Properties predicted by machine learning for materials that may not exist (not first-principles results).

ML-DFT (r2SCAN) predicts that Ti2Se (Pnma) has a shear modulus μ of 77 GPa.
ML-DFT (r2SCAN) gives Sc2WCu3 (Cmmm, no. 65) a shear modulus μ of 43.9 GPa.
ML-DFT (r2SCAN) predicts that TiMnAuP (P4/mmm, no. 123) has a shear modulus μ of 48.7 GPa.
ML-DFT (r2SCAN) predicts that Sc2CrZnC (P4/mmm, no. 123) has a shear modulus μ of 86 GPa.
ML-r²SCAN+rVV10 predicts that Rb2Hg6GeP2S11 (R-3m, no. 166) has a shear modulus μ of 10.1 GPa.
ML-r²SCAN+rVV10 predicts that SrPrEuVO6 (P-1, no. 2) has a shear modulus μ of 66 GPa.
ML-DFT (r2SCAN) predicts that Ti2Co3IrIn2 (Pn-3m, no. 224) has a shear modulus μ of 84 GPa.
ML-r²SCAN+rVV10 predicts that CsNaAg6Sn3Hg (P-62m, no. 189) has a shear modulus μ of 14.1 GPa.
ML-r²SCAN+rVV10 gives Sc8Te9 (R-3m, no. 166) a shear modulus μ of 35.0 GPa.
ML-DFT (r2SCAN) predicts that Ga2Al4O9 (P63cm, no. 185) has a shear modulus μ of 122 GPa.
ML-r²SCAN+rVV10 gives LiNpMn3Ag2Cl14 (I-42d, no. 122) a shear modulus μ of 10.0 GPa.
ML-r²SCAN+rVV10 gives Sr2PtP2 (Immm, no. 71) a shear modulus μ of 40.7 GPa.
ML-DFT (r2SCAN) predicts that Ta48AuGe15 (P1, no. 1) has a shear modulus μ of 84 GPa.
ML-DFT (r2SCAN) gives Na4SrCaTi2O8 (P-1, no. 2) a shear modulus μ of 31.6 GPa.
ML-r²SCAN+rVV10 predicts that CuAs3 (Pmmn, no. 59) has a shear modulus μ of 33.6 GPa.
ML-r²SCAN+U gives MgMn5O9F (P1, no. 1) a shear modulus μ of 48.7 GPa.